Q: What does ML-r2SCAN+rVV10 with HSE06 band edges give for Ir(111) on YPO4(100) (zircon structure)?
A: The electron barrier is 4.24 eV.

Q: What does ML-r2SCAN+rVV10 with HSE06 band edges give for Pt(111) in contact with anatase-type TiO₂(001)?
A: The electron barrier is 0.76 eV.

Q: What does ML-r2SCAN+rVV10 with HSE06 band edges give for Fe(110) in contact with MgGa₂O₄(001)?
A: The electron barrier is 1.36 eV.

Task: estimate the ML-r2SCAN+rVV10 with HSE06 band edges result for Al(111) in contact with tetragonal zirconia-type ZrO₂(101).
Answer: electron barrier 1.24 eV

Task: estimate the ML-r2SCAN+rVV10 with HSE06 band edges result for CuZn(110) in contact with Na₂O(110).
Answer: electron barrier 0.77 eV

Q: What does ML-r2SCAN+rVV10 with HSE06 band edges give for Ni(001) in contact with LaOBr(001)?
A: The electron barrier is 1.42 eV.

Task: estimate the ML-r2SCAN+rVV10 with HSE06 band edges result for Cd(0001) in contact with ScPO₄(100).
Answer: electron barrier 1.57 eV

Q: What does ML-r2SCAN+rVV10 with HSE06 band edges give for Fe(110) on LiGaO2(100) (β-NaFeO2 structure)?
A: The electron barrier is 1.44 eV.

Task: estimate the ML-r2SCAN+rVV10 with HSE06 band edges result for Nb(110) on Li3PO4(110) (lithiophosphate structure).
Answer: electron barrier 3.61 eV

Q: What does ML-r2SCAN+rVV10 with HSE06 band edges give for TiN(001) on SnO2(110) (rutile structure)?
A: The electron barrier is -0.60 eV.

Q: What does ML-r2SCAN+rVV10 with HSE06 band edges give for Al(001) in contact with Li₂SiO₃(100)?
A: The electron barrier is 2.75 eV.

Q: What does ML-r2SCAN+rVV10 with HSE06 band edges give for Ag(001) on Li2SiO3(100) (lithium metasilicate structure)?
A: The electron barrier is 3.43 eV.

Q: What does ML-r2SCAN+rVV10 with HSE06 band edges give for K(110) in contact with α-cristobalite-type SiO₂(111)?
A: The electron barrier is 2.64 eV.

Task: estimate the ML-r2SCAN+rVV10 with HSE06 band edges result for CuPd(110) in contact with CaMoO₄(001).
Answer: electron barrier 0.84 eV

Task: estimate the ML-r2SCAN+rVV10 with HSE06 band edges result for Ni(111) in contact with Ta₂O₅(111).
Answer: electron barrier 1.19 eV

Task: estimate the ML-r2SCAN+rVV10 with HSE06 band edges result for Al(001) in contact with ZnO(101̄0).
Answer: electron barrier -0.40 eV